1. triclinic PdNi2Au2 (P-1), (01-1) slab: ML-DFT (r2SCAN) adsorption energy E_ads of S at the r2SCAN level -1.49 eV
2. monoclinic TaTeS (P21/m), (10-1) slab: ML-DFT (r2SCAN) OH adsorption energy (r2SCAN) 0.36 eV
3. tetragonal LaBe2N2 (I4/mcm), (211) slab: ML-DFT (r2SCAN) OOH adsorption energy (r2SCAN) 1.34 eV
4. rhombohedral GaAl2GeSiAs3 (R3m), (11-20) slab: ML-DFT (r2SCAN) NH2 adsorption energy (r2SCAN) -0.55 eV
5. monoclinic Rb3As7O12 (C2/m), (001) slab: ML-RPBE adsorption energy of atomic hydrogen at the GGA-RPBE level 1.08 eV
6. cubic La3Sc (Pm-3m), (111) slab: ML-RPBE adsorption energy of atomic sulfur at the GGA-RPBE level -3.35 eV
7. MnRhTiS4 (P-6m2), (11-20) surface: ML-DFT (r2SCAN) adsorption energy E_ads of N at the r2SCAN level 0.38 eV
8. monoclinic Ba12Ag2Bi2Rh5S2 (C2/m), (001) slab: ML-RPBE RPBE adsorption energy of CO -0.87 eV
9. orthorhombic KLiO2 (Pmmn), (113) slab: ML-RPBE adsorption energy of atomic oxygen at the GGA-RPBE level 1.75 eV
10. cubic Pd11Y2As2 (Fd-3m), (111) slab: ML-RPBE RPBE adsorption energy of OH -0.34 eV
11. monoclinic Pd6CrAl (C2/m), (31-2) slab: ML-RPBE adsorption energy of atomic hydrogen at the GGA-RPBE level -0.40 eV
12. monoclinic Mg13Ti5O12N6 (C2/m), (001) slab: ML-RPBE adsorption energy of atomic oxygen at the GGA-RPBE level -0.36 eV
13. tetragonal Ba3LaZr2Ti2N8 (P4mm), (001) slab: an ML model of the study of adsorption in HSE06+D4 (starting from r2SCAN's structures) H adsorption energy (HSE06+D4) -0.57 eV
14. V2In6CuIr5Rh6 (P4/mmm), (110) surface: ML-RPBE RPBE adsorption energy of NH -0.33 eV
15. trigonal W5CdB18 (P3m1), (11-20) slab: ML-RPBE adsorption energy of atomic oxygen at the GGA-RPBE level -1.50 eV
16. Th2Cu5Pd2Au (P1), (110) surface: ML-DFT (r2SCAN) NH3 adsorption energy (r2SCAN) -1.06 eV